Machine-learning estimates for materials that may not exist (not first-principles results):

Task: estimate the ML-r2SCAN result for the Ta–Bi antisite pair in rhombohedral Ta2CBi2 (R-3m, No. 166) (charge: 0).
Answer: energy to exchange two nearby atoms 4.6 eV